Rough figures, taken from calculations and perturbed at random

We ran approximate HSE06 on the +1 state of Cu interstitial in ZnS in F-43m (zinc-blende) and found that its hopping barrier for long-range diffusion (in all three dimensions) is 0.72 eV.